tetragonal SrCaNb<sub>2</sub>Pd<sub>4</sub>Sb<sub>4</sub> (#82) (temperature: 300) was studied in ML-DFT (r2SCAN), where its direction-averaged phonon thermal conductivity of the isotopically pure crystal at room temperature from the Boltzmann transport equation with r2SCAN equals 3.08 W/(m K).
Within ML-DFT (r2SCAN), orthorhombic BeGa<sub>4</sub>S<sub>7</sub> (#44) (T = 300 K) is found to have a lattice thermal conductivity κ<sub>pure</sub> of isotopically pure material of 12.7 W/(m K).